Estimates for ideal, clean interfaces

* I4/m Nb5Te4(100) on Pm-3m Sr3SnO(100): surrogate r2SCAN+rVV10 work of separation per unit area 0.68 J m-2
* TaTe2 (20-1) on LuS (100): surrogate r2SCAN+rVV10 work of separation per unit area 0.98 J m-2
* P63/mcm Hf5Ge3(10-10) on Cmcm InPO4(001): surrogate r2SCAN+rVV10 (remark: this method failed a lab check: work of separation) work of separation per unit area 3.1 J m-2
* film of Rh (001) on Li2O (110) (antifluorite structure): surrogate r2SCAN+rVV10 (remark: this method failed a lab check: a work of adhesion's change between two substrates) interface separation energy 1.61 J m-2
* P63/mmc Mo2GaC(0001) on P4/nmm ZrS(001): surrogate r2SCAN+rVV10 work of separation per unit area 2.71 J m-2
* Fm-3m PbS(110) on Fddd Sc2S3(001): surrogate r2SCAN+rVV10 work of separation per unit area 0.78 J m-2
* AuZn (100) on NaCl (110): surrogate r2SCAN+rVV10 (remark: this method failed a lab check: work of separation) work of separation per unit area 0.5 J m-2
* BaNbO3 (100) on Hf2Te (100): surrogate r2SCAN+rVV10 work of separation per unit area 1.54 J m-2
* film of Au (001) on ZrSi2 (001) (C49 structure): surrogate r2SCAN+rVV10 (remark: this method has passed no lab check, and failed one on pairs that react) interface separation energy 2.68 J m-2
* Pb (110) on InTe (100): surrogate r2SCAN+rVV10 work of separation per unit area 0.68 J m-2
* MnAs (10-10) on LaGaO3 (100): surrogate r2SCAN+rVV10 (remark: this method failed a lab check: work of separation) work of separation per unit area 1.18 J m-2
* InS (100) on SmSF (001): surrogate r2SCAN+rVV10 work of separation per unit area 0.36 J m-2
* Ni2Si (100) on Zn3Mo2O9 (001): surrogate r2SCAN+rVV10 (remark: this method failed a lab check: work of separation) work of separation per unit area 1.54 J m-2
* RbSmSe2 (0001) on hexagonal BN (0001): surrogate r2SCAN+rVV10 work of separation per unit area 0.2 J m-2
* YPd3 (111) on TaGe2 (0001): surrogate r2SCAN+rVV10 work of separation per unit area 3.12 J m-2
* CaZn2P2 (10-11) on NaCl (100): surrogate r2SCAN+rVV10 work of separation per unit area 0.49 J m-2
* TiAl3 (101) on YCu5 (0001): surrogate r2SCAN+rVV10 work of separation per unit area 3.32 J m-2
* P213 ZrOS(110) on F-43m CdS(110): surrogate r2SCAN+rVV10 work of separation per unit area 1.24 J m-2
* PtSe2 (0001) on K (111): surrogate r2SCAN+rVV10 work of separation per unit area 0.91 J m-2
* Cmcm Nb2B3(010) on I-42d CuBS2(101): surrogate r2SCAN+rVV10 (remark: this method failed a lab check: work of separation) work of separation per unit area 2.6 J m-2
* Pm-3m Pd3Sn(100) on Pnma LaYO3(100): surrogate r2SCAN+rVV10 (remark: this method failed a lab check: work of separation) work of separation per unit area 1.52 J m-2
* Pd2Si (0001) on monoclinic MoO2 (010): surrogate r2SCAN+rVV10 work of separation per unit area 1.42 J m-2
* RbSmSe2 (0001) on NiTiO3 (0001): surrogate r2SCAN+rVV10 work of separation per unit area 0.74 J m-2
* Ta3S2 (010) on BiOF (001): surrogate r2SCAN+rVV10 (remark: this method failed a lab check: work of separation) work of separation per unit area 0.31 J m-2
* R-3m PdCoO2(01-12) on P63/mcm Y5Si3(10-10): surrogate r2SCAN+rVV10 work of separation per unit area 3.36 J m-2
* Cu2SiSe3 (010) on CdTe (110): surrogate r2SCAN+rVV10 work of separation per unit area 0.32 J m-2
* AuBr (001) on SrF2 (111): surrogate r2SCAN+rVV10 work of separation per unit area 0.18 J m-2
* BaPd (010) on Ca3BN3 (110): surrogate r2SCAN+rVV10 (remark: this method failed a lab check: work of separation) work of separation per unit area 0.76 J m-2
* LuNbO4 (110) on NaI (100): surrogate r2SCAN+rVV10 work of separation per unit area 0.61 J m-2
* PaN (100) on BaTe (100): surrogate r2SCAN+rVV10 (remark: this method failed a lab check: work of separation) work of separation per unit area 0.79 J m-2
* Ta2Se (001) on hexagonal CdS (10-10): surrogate r2SCAN+rVV10 (remark: this method failed a lab check: work of separation) work of separation per unit area 0.39 J m-2
* film of La (001) on TaB (111) (CrB structure): surrogate r2SCAN+rVV10 (remark: this method has passed no lab check, and failed one on pairs that react) interface separation energy 2.97 J m-2